Estimates for ideal, clean interfaces

crystal  method  remark  result
hexagonal LaGa2 (0001) deposited on hexagonal MoN (10-11)  ML-predicted r2SCAN+rVV10  -  work per unit area to separate the interface into two free surfaces 2.9 J/m2
I4/mcm Hf2Ge(112) on Fd-3m LaPt2(111)  ML-predicted r2SCAN+rVV10  -  work per unit area to separate the interface into two free surfaces 3.7 J/m2
cubic KMgH3 (110) deposited on orthorhombic ZrGeTe4 (010)  ML-predicted r2SCAN+rVV10  -  work per unit area to separate the interface into two free surfaces 0.5 J/m2
rhombohedral PtTe (0001) deposited on trigonal CaCd2As2 (0001)  ML-predicted r2SCAN+rVV10  this method failed a lab check: work of separation  work per unit area to separate the interface into two free surfaces 0.6 J/m2
tetragonal NbTe4 (110) deposited on cubic TlBr (110)  ML-predicted r2SCAN+rVV10  this method failed a lab check: work of separation  work per unit area to separate the interface into two free surfaces 0.3 J/m2
cubic Mo (110) deposited on cubic Cr (100)  ML-predicted r2SCAN+rVV10  -  work per unit area to separate the interface into two free surfaces 3.8 J/m2
cubic TiPtSn (110) deposited on tetragonal MgH2 (100)  ML-predicted r2SCAN+rVV10  -  work per unit area to separate the interface into two free surfaces 1.7 J/m2
P213 PdGa(110) on Pm-3m SrTl(100)  ML-predicted r2SCAN+rVV10  -  work per unit area to separate the interface into two free surfaces 2.2 J/m2
cubic BP (110) deposited on monoclinic ZrS3 (001)  ML-predicted r2SCAN+rVV10  -  work per unit area to separate the interface into two free surfaces 0.4 J/m2
P6/mmm YCu5(0001) on Fm-3m Pt(111)  ML-predicted r2SCAN+rVV10  -  work per unit area to separate the interface into two free surfaces 5.2 J/m2
Ti (0001)/N-terminated Ta2N (0001)  ML-predicted r2SCAN+rVV10  this method has passed no lab check, and failed one on pairs that react  reversible work per unit area to separate the interface into two free surfaces 5.6 J/m2
hexagonal ZrTe (10-11) deposited on tetragonal Ta5Ge3 (101)  ML-predicted r2SCAN+rVV10  -  work per unit area to separate the interface into two free surfaces 3.3 J/m2
rhombohedral PdCoO2 (0001) deposited on trigonal CaMg2Sb2 (0001)  ML-predicted r2SCAN+rVV10  this method failed a lab check: work of separation  work per unit area to separate the interface into two free surfaces 2.8 J/m2
hexagonal VP (10-10) deposited on hexagonal Nb2GaC (0001)  ML-predicted r2SCAN+rVV10  -  work per unit area to separate the interface into two free surfaces 4 J/m2
Pm-3m TiRu(111) on P63/mmc Nb2AlC(0001)  ML-predicted r2SCAN+rVV10  -  work per unit area to separate the interface into two free surfaces 4.9 J/m2
monoclinic Ga2O3 (100) deposited on orthorhombic KAuO2 (010)  ML-predicted r2SCAN+rVV10  -  work per unit area to separate the interface into two free surfaces 0.4 J/m2